A fitted model's guesses for materials that may not exist (not simulated directly):

ML-r2SCAN+rVV10 with HSE06 band edges gives AgMg(110) on ZrO2(−111) (baddeleyite structure) a Φ_Bn of 0.99 eV.
ML-r2SCAN+rVV10 with HSE06 band edges predicts that Cd(0001) on ZrO2(001) (baddeleyite structure) has a Φ_Bn of 0.91 eV.
ML-r2SCAN+rVV10 with HSE06 band edges gives a film of CuAu (101) on GaN (11−20) (wurtzite type) a Φ_Bn of 1.45 eV.
ML-r2SCAN+rVV10 with HSE06 band edges predicts that a film of CuZn (110) on LiGaO2 (100) (β-NaFeO2 type) has a Φ_Bn of 1.79 eV.
ML-r2SCAN+rVV10 with HSE06 band edges gives a film of CuPd (110) on Bi2O3 (010) (bismite type) a Φ_Bn of 1.48 eV.
ML-r2SCAN+rVV10 with HSE06 band edges predicts that a film of Au (111) on CaMoO4 (112) (scheelite type) has a Φ_Bn of 1.39 eV.
ML-r2SCAN+rVV10 with HSE06 band edges gives a film of In (101) on PbF2 (110) (fluorite type) a Φ_Bn of 1.96 eV.
ML-r2SCAN+rVV10 with HSE06 band edges predicts that a film of Bi (0001) on LiGaO2 (100) (β-NaFeO2 type) has a Φ_Bn of 1.79 eV.
ML-r2SCAN+rVV10 with HSE06 band edges predicts that a film of Co (0001) on Ga2O3 (0001) (corundum structure) has a Φ_Bn of 1.90 eV.
ML-r2SCAN+rVV10 with HSE06 band edges gives a film of Rh (001) on Ga2O3 (01−12) (corundum structure) a Φ_Bn of 1.62 eV.
ML-r2SCAN+rVV10 with HSE06 band edges predicts that a film of Cr (110) on BaWO4 (001) (scheelite type) has a Φ_Bn of 1.50 eV.
ML-r2SCAN+rVV10 with HSE06 band edges gives a film of Cd (0001) on Si3N4 (0001) (β-silicon nitride structure) a Φ_Bn of 3.62 eV.
ML-r2SCAN+rVV10 with HSE06 band edges gives a film of Pt (111) on ZrSiO4 (100) (zircon type) a Φ_Bn of 2.81 eV.
ML-r2SCAN+rVV10 with HSE06 band edges predicts that CuAu(101) on CaO(110) (rock salt structure) has a Φ_Bn of 2.51 eV.
ML-r2SCAN+rVV10 with HSE06 band edges gives a film of Zr (0001) on LiF (001) (rock salt type) a Φ_Bn of 4.80 eV.
ML-r2SCAN+rVV10 with HSE06 band edges gives a film of Rh (111) on SrF2 (110) (fluorite type) a Φ_Bn of 4.37 eV.